Estimates for ideal, clean interfaces

## Nb3B2 (110)/Sc2C (0001) junction
estimated r2SCAN+rVV10 results
interfacial work of separation: 3.76 J/m^2

## ThRh3 (110)/InS (101) junction
estimated r2SCAN+rVV10 results
remark: this method failed a lab check: work of separation
interfacial work of separation: 2.39 J/m^2

## Ti3AlN (100)/HfTe3 (001) junction
estimated r2SCAN+rVV10 results
interfacial work of separation: 1.57 J/m^2

## Pm-3m RuAl(100) on I-42d ZnSnAs2(100)
estimated r2SCAN+rVV10 results
remark: this method failed a lab check: work of separation
interfacial work of separation: 4.09 J/m^2

## CdTe (100)/PrOCl (001) junction
estimated r2SCAN+rVV10 results
interfacial work of separation: 0.22 J/m^2

## TiAl (101)/CuGaS2 (103) junction
estimated r2SCAN+rVV10 results
remark: this method failed a lab check: work of separation
interfacial work of separation: 2.34 J/m^2

## Ti6O (0001)/Nb5N6 (0001) junction
estimated r2SCAN+rVV10 results
interfacial work of separation: 4.67 J/m^2

## WP2 (010)/RbTmS2 (10-11) junction
estimated r2SCAN+rVV10 results
remark: this method failed a lab check: work of separation
interfacial work of separation: 0.64 J/m^2

## Bi4Se3 (0001)/Sr2GeSe4 (100) junction
estimated r2SCAN+rVV10 results
remark: this method failed a lab check: work of separation
interfacial work of separation: 0.33 J/m^2

## Ce (001) deposited on ZrO2 (101) (tetragonal zirconia structure)
estimated r2SCAN+rVV10 results
remark: this method failed a lab check: a work of adhesion's change between two substrates
interfacial work of separation: 1.86 J/m^2

## TiSi2 (010) [Fddd]/BaBr2 (001) junction
estimated r2SCAN+rVV10 results
remark: this method failed a lab check: work of separation
interfacial work of separation: 0.8 J/m^2

## Pm (0001)/Zr3Te (101) junction
estimated r2SCAN+rVV10 results
interfacial work of separation: 2.15 J/m^2

## hexagonal MoTe2 (0001)/BeSe (111)A junction
estimated r2SCAN+rVV10 results
interfacial work of separation: 0.4 J/m^2

## TiAl (101) deposited on Ta2O5 (111) (B-type pentoxide structure)
estimated r2SCAN+rVV10 results
remark: this method failed a lab check: a work of adhesion's change between two substrates
interfacial work of separation: 1.82 J/m^2

## Ag2ZnSnS4 (103)/CuInSe2 (101) junction
estimated r2SCAN+rVV10 results
interfacial work of separation: 0.68 J/m^2

## Nb3Te (111)/Pb (111) junction
estimated r2SCAN+rVV10 results
interfacial work of separation: 2.24 J/m^2

## BaMoO3 (100)/LaInO3 (100) junction
estimated r2SCAN+rVV10 results
remark: this method failed a lab check: work of separation
interfacial work of separation: 1.68 J/m^2

## IrSi (010)/TiIr3 (111) junction
estimated r2SCAN+rVV10 results
interfacial work of separation: 4.49 J/m^2

## Pnma ZrPtGe(001) on I41md TaAs(103)
estimated r2SCAN+rVV10 results
interfacial work of separation: 2.33 J/m^2

## MgB4 (001)/AlTaO4 (001) junction
estimated r2SCAN+rVV10 results
interfacial work of separation: 1.39 J/m^2

## I4/mcm Ir3Si(101) on P-3m1 MgCl2(0001)
estimated r2SCAN+rVV10 results
remark: this method failed a lab check: work of separation
interfacial work of separation: 0.28 J/m^2

## Au (111)/BaO2 (001) junction
estimated r2SCAN+rVV10 results
remark: this method failed a lab check: work of separation
interfacial work of separation: 0.73 J/m^2

## ThP (100)/PdHg (110) junction
estimated r2SCAN+rVV10 results
interfacial work of separation: 1.77 J/m^2

## LiO (0001)/ZnO (0001)B junction
estimated r2SCAN+rVV10 results
interfacial work of separation: 1.73 J/m^2

## TiAl (101) deposited on Zr-ended SrZrO3 (010) (orthorhombic perovskite structure)
estimated r2SCAN+rVV10 results
remark: this method failed a lab check: a work of adhesion's change between two substrates
interfacial work of separation: 1.56 J/m^2

## Y2C3 (100)/Cu2ZnSnSe4 (001) junction
estimated r2SCAN+rVV10 results
remark: this method failed a lab check: work of separation
interfacial work of separation: 2.61 J/m^2

## hexagonal MoTe2 (0001)/KLaO2 (0001) junction
estimated r2SCAN+rVV10 results
interfacial work of separation: 0.27 J/m^2

## BaF2 (110)/ZnCl2 (010) junction
estimated r2SCAN+rVV10 results
interfacial work of separation: 0.62 J/m^2

## Sc2O2S (0001)/ilmenite-type CaSnO3 (0001) junction
estimated r2SCAN+rVV10 results
interfacial work of separation: 0.49 J/m^2

## Fm-3m Th(111) on Pnma LaGaO3(110)
estimated r2SCAN+rVV10 results
remark: this method failed a lab check: work of separation
interfacial work of separation: 2.26 J/m^2

## Pnma ZrGe(001) on Fm-3m Tl2PtCl6(111)
estimated r2SCAN+rVV10 results
remark: this method failed a lab check: work of separation
interfacial work of separation: 1.22 J/m^2

## GaF3 (10-14)/BAs (110) junction
estimated r2SCAN+rVV10 results
interfacial work of separation: 1.99 J/m^2